A fitted model's guesses for possibly hypothetical materials:

When Zn5Cu5S6O4 (space group Amm2) is calculated with ML-DFT-r2SCAN, the bare plasma frequency ω$_{pl}$ is 1.7 eV.
We ran ML-DFT-HSE06 on Zn2Ga2Se5 (space group I-4m2) and found that its estimated band gap E$_{g}$ is 1.8 eV.
When Pb(001) on Si3N4(10−10) (α-silicon nitride structure) is calculated with ML-r²SCAN+rVV10 (remark: this method failed a lab check), the ideal work of separation (W$_{sep}$) is 1.1 J/m2.
When Ru(0001) on CaCO3(10−14) (calcite structure) is calculated with ML-r²SCAN+rVV10 with HSE06 band edges, the n-type Schottky barrier is 3.6 eV.
We ran ML-r²SCAN+rVV10 with HSE06 band edges on a LaSb(100)/WSe$_{2}$(0001) Schottky contact (remark: this method failed a lab check) and found that its n-type Schottky barrier is 0.3 eV.
When a Ga$_\text{B}$ center in B (space group Pnnm) (in the growth that favours it most) is calculated with ML-r²SCAN with HSE06 band edges (remark: further charges may be stable), the defect formation energy at mid-gap is 2.0 eV.
When K$_{6}$Co$_{2}$O$_{7}$ (space group P2$_{1}$/c) is calculated with ML-r²SCAN+U, the electron effective mass is 35 mₑ.
When Ta in the Ni matrix (T = 850 K) is calculated with ML-DFT-r2SCAN, the ΔG$_{seg}$ at grain boundaries is -0.5 eV.
We ran ML-DFT-r2SCAN on non-crystalline Fe$_{0.7}$B$_{0.15}$W$_{0.15}$ (remark: a learned potential made the glass) and found that its ρ is 9.9 g/cm³.
When Ba$_{2}$Be$_{3}$ZnGa$_{4}$P$_{8}$ (space group P-3m1) is calculated with ML-r²SCAN+rVV10, the formation energy from the elements is -0.6 eV atom⁻¹.
When Ni$_{2}$Fe$_{2}$O$_{5}$ (space group C2/m) is calculated with ML-r²SCAN+U, the hole effective mass is 2.3 mₑ.
We ran ML-DFT-r2SCAN on Ca$_{4}$Ge$_{5}$Si$_{2}$ (space group P2/m) and found that its shear modulus is 35 GPa.
We ran ML-DFT-r2SCAN on Nb$_{6}$Zn$_{5}$In$_{24}$Co$_{3}$Ir (space group Pmmm) and found that its formation energy from the elements is -0.1 eV atom⁻¹.
When the interface of In$_{0.1875}$Al$_{0.5625}$Ga$_{0.25}$N with AlN on Al$_{0.375}$Ga$_{0.625}$N(0001) is calculated with ML-HSE06 + spin-orbit coupling (remark: this method failed a lab check), the CBO (second layer relative to the first layer) is 1.4 eV.
We ran ML-r²SCAN+rVV10 with HSE06 band edges on a MoC(10-10)/SrIn$_{2}$P$_{2}$(0001) Schottky contact (remark: this method failed a lab check) and found that its n-type Schottky barrier is 0.9 eV.
We ran ML-r²SCAN+rVV10 on Mg$_{0.29}$Zn$_{0.24}$In$_{0.24}$Sn$_{0.23}$O$_{1.35}$ glass (remark: a learned potential made the glass) and found that its elastic modulus is 116 GPa.